Formula & Symmetry & Functional & Band gap pressure coefficient [meV/GPa] \\
\hline
BeV3(PO4)6 & R3 & ML-r²SCAN & 17 \\